Estimated by a model fitted to DFT

P-62m TaN(10-11) on P21/c Pd7Se2(001) by estimated r2SCAN+rVV10 => work of interfacial separation 2.78 J m-2